Machine-learning estimates, not calculations

We ran ML-predicted HSE06 on substitutional tellurium on the oxygen sublattice beside nickel in place of one yttrium atom in cubic Y2O3 (Ia-3) and found that its neutral-state association energy is 2.12 eV.
When the 1NN complex of one Hf atom in place of a host C atom with As substituting for Si in 4H-SiC is calculated with ML-HSE06, the binding energy at E_F = the valence band's top is -0.36 eV.
When the nearest-neighbour configuration of La substituting for Zn and one As atom in place of a host Zn atom in InGaZnO4 (P2/m) (an ordered alloy) is calculated with estimated HSE06, the binding energy (positive if they attract) (As_Zn(+1) + La_Zn(+1) → As_Zn–La_Zn(+2)) is -0.11 eV.
When a titanium vacancy beside a Si_O substitution in rutile TiO2 (P42/mnm) is calculated with surrogate HSE06, the defect-pair binding energy for Si_O(+6) + v_Ti(-4) → Si_O–v_Ti(+2) is 3.79 eV.
We ran estimated HSE06 on C on O's site next to F on O's site in MgO (Fm-3m) and found that its E_B (neutral) is 3.68 eV.
We ran ML-HSE06 on the Br_O-V_O complex in α-quartz SiO2 and found that its complex binding energy with E_F at the conduction band's bottom is 0.93 eV.
We ran ML-HSE06 on Ag on Sn's site next to Ag on Sn's site in alpha-SnO and found that its binding energy associated with Ag_Sn(-1) + Ag_Sn(-1) → Ag_Sn–Ag_Sn(-2) is -0.16 eV.
When Mn on Ga's site next to interstitial K in wurtzite GaN is calculated with estimated HSE06, the binding energy of the pair in charge state 0 is 0.71 eV.